1. SnOHBr [P31, No. 144], (11-20) facet, from the bulk band edges: ML-HSE06 ionization energy 6.18 eV
2. Cu4Co3AlO8 [P63/mmc], (11-24) surface, from the bulk band edges: ML-HSE06 ionization energy 5.84 eV
3. GeSiSe3 [P21/c, No. 14], (001) facet, from the bulk band edges: ML-HSE06 ionization energy 5.79 eV
4. CdAs2 [P43212], (103) surface, from the bulk band edges: ML-r²SCAN ionization energy 5.14 eV
5. Gd3ONS2 [C2/m, No. 12], (40-1) facet, from the bulk band edges: ML-HSE06 ionization energy 5.55 eV
6. α-cadmium diphosphide, (010) facet, from the bulk band edges: ML-HSE06 ionization energy 5.23 eV
7. potassium tetrabromozincate (K2ZnBr4) [Pmn21, No. 31], (120) facet, from the bulk band edges: ML-HSE06 ionization energy 7.03 eV
8. Sc2Sr3O5Se [P4/mmm, No. 123], (001) facet, from the bulk band edges: ML-r²SCAN ionization energy 6.03 eV